Properties predicted by machine learning for materials that may not exist (not calculations):

We ran ML-r2SCAN on Y4Pt5Zn (C2/m) and found that its average linear thermal expansion coefficient at 300 K is 11.1 ppm/°C. When orthorhombic AlGaSbTeS (Fdd2) is calculated with ML-r2SCAN, the average linear thermal expansion coefficient at 300 K is 9.1 ppm/°C.